Estimates, from a fitted model

compound | ML-estimated Debye temperature Θ_D [kelvins]
LaRu₄Bi₁₂ = 173
FeLaSi₃ = 444
Ru₄Cu₃Tm₆SrO₂₁ = 432
Sb₀.₄₆W₀.₅₄AsO₅ (P4/n) = 340
Li2Pd2Pb (P42/mnm) = 201
Pr2Ti2O7 = 500
Pr₂P₃Co = 348
YGePt = 284
V₀.₆Mn₀.₄Fe = 450
Ni₂Mo₄Te₈ = 185
YF₂ = 386
Ni₀.₉Fe₀.₁Ag₂O₂ = 240
HfGeSi = 397
SrO₃ = 368
Pd₂ScSb₂₀ = 206
Zr₂Al₀.₃₂Bi₀.₆₈C = 371
NiMgSb = 349
P₂IrSe = 354
Co₂BaO₄ = 342
Sm₂₆Rh₈In₉ (P4/mbm) = 193
ordered EuIn₀.₅Ga₀.₅Fe₂P₃ = 338
Hg₃GaDyO₆ = 224
Ta₀.₆V₀.₄C = 663
Si3AsPd = 369